Rough figures, taken from calculations and perturbed at random

Compound  Space group  System  Method  Result
wurtzite AlN  P63mc  Sc at a site normally held by Al immediately neighbouring the N monovacancy  approximate HSE06  energy lowering upon pairing, Sc_Al(0) + v_N(0) → Sc_Al–v_N(0) 1.17 eV
α-Al2O3  R-3c  first-neighbour pair formed by one Cl atom in place of a host O atom and Hf on the Al sublattice  approximate HSE06  binding energy (positive if they attract) (Cl_O(+1) + Hf_Al(0) → Cl_O–Hf_Al(+1)) 0.35 eV